At the ML-HSE06 level, the (13-1) surface of SrCo3CuF11 in C2 (from the bulk band edges) shows an ionisation energy of 8.12 eV.